Learned estimates of DFT results for real and hypothetical materials (not simulated directly):

Calculations on Po4Te3Pd8N (I4/mmm) with ML-r2SCAN meta-GGA yield an Im ε_inter at ħω = 1.25 eV of 32.0.